Learned estimates of DFT results for materials that may not exist (not calculations).

According to ML-r²SCAN+rVV10, Fe19Si34C47 glass (mass density 2.204 g cm⁻³) (remark: a learned potential made the glass) has an energy of formation from the elements of 0.41 eV/atom.